Output of a DFT surrogate for real and hypothetical materials (not simulated directly):

Compound  Space group  System  Method  Remark  Result
Sr2SnO4  No. 64  C replacing O, growth conditions most conducive to defect formation  ML-r2SCAN with HSE06 band edges  further charges may be stable  E_form (EF at midgap) 4.16 eV
Co5Pd3  P4/mmm  (105) surface  ML-RPBE  -  Ead of H using RPBE -0.35 eV
amorphous Si56Hf27Zn17 oxide  -  -  ML-r2SCAN+rVV10  a learned potential made the glass  Young's modulus 82 GPa
BeMgSi2P4  No. 82  P vacancy  ML-HSE  further charges may be stable  (0/-) charge transition level above the VBM 1.49 eV
HfTiAl4Se10(1 0 1)  No. 12  -  ML-r2SCAN+rVV10  -  surface energy per unit area 0.36 J/m²
Sc6Sn5(0 1 0)  No. 72  -  ML-RPBE  -  DFT-RPBE NH adsorption energy -1.39 eV
LaSrVSe4  No. 11  -  ML-r2SCAN+rVV10  -  hole effective mass 1.55 m_0
Ni4Pt15Cu(1 0 0)  No. 123  -  ML-RPBE  -  Ead of H using RPBE -0.42 eV